Estimated by a model fitted to DFT

Task: estimate the ML-predicted r2SCAN+rVV10 result for Sr(001) on ZrO2(110) (polar orthorhombic hafnia structure) (remark: this method failed a lab check: a work of adhesion's change between two substrates).
Answer: interfacial work of separation 1.2 J m-2